Surrogate-model predictions for known or invented materials (not calculations):

ML-r2SCAN+rVV10 with HSE06 band edges run on P4/mmm CoPt(001) on I4/mmm Sr2TiO4(001) (remark: this method failed a lab check) finished: ΦBn = 0.26 eV
ML-r2SCAN+rVV10 with HSE06 band edges run on BaHg3ZnTe5 (P212121), Pm on Hg's site (remark: further charges may be stable; 4f levels left out) finished: (1+/0) thermodynamic transition level above the valence band edge = 1.03 eV
ML-r2SCAN+rVV10 run on PdBi2/monolayer MoS2 junction finished: work of separation without relaxation = 0.37 J m-2
ML-r2SCAN run on Na2LiBO3 (C2, No. 5) (remark: without LO-TO splitting) finished: highest phonon wavenumber at q = 0 (without LO–TO splitting) = 1313 1/cm
ML-BEEF-vdW, on RPBE's structures run on (001) Y2RhAl4Ge2 surface (I4/mmm, No. 139) finished: ΔE_ads of H* (DFT, BEEF-vdW) = 0.12 eV
ML-r2SCAN+rVV10 with HSE06 band edges run on zircon-structured YVO4(100)/Pd(001) interface finished: ΦBn = 0.75 eV
ML-r2SCAN+rVV10 run on (10-1) FeAsP surface (P21/c, No. 14) finished: surface energy γ = 1.80 J m-2
ML-r2SCAN run on (0001) RbY2Sc2Hf2B10O2 surface (P-6m2, No. 187) finished: work function φ = 2.54 eV
ML-r2SCAN run on Na2CeAg2S4 (C2/c) finished: bulk elastic modulus = 41.1 GPa
ML-r2SCAN run on Nd5Mg2 (C2/c, No. 15) (remark: 4f levels left out) finished: predicted VBM–CBM gap = 0.00 eV
ML-r2SCAN+rVV10 run on amorphous Ta61Si20La19 oxide (remark: a learned potential made the glass) finished: mass density = 6.49 g/cm³
ML-r2SCAN+rVV10 with HSE06 band edges run on TaSe2/monolayer WSe2 junction (remark: this method failed a lab check) finished: ΦBn = 1.82 eV
ML-r2SCAN+rVV10 run on La3AlVSe7 (P63, No. 173) finished: hole effective mass = 3.08 m0
ML-r2SCAN run on Li2Ru6Ag5Sn2Si3 (P4/mmm) finished: predicted VBM–CBM gap = 0.00 eV
ML-r2SCAN with HSE06 band edges run on YSe deposited on InP(100) (remark: this method failed a lab check) finished: ΦBn = 0.32 eV
ML-r2SCAN+rVV10 with HSE06 band edges run on Fm-3m Rb2TeCl6(110)/P63/mmc WS2(0001) heterostructure finished: Ev(Rb2TeCl6) - Ev(WS2) = -1.56 eV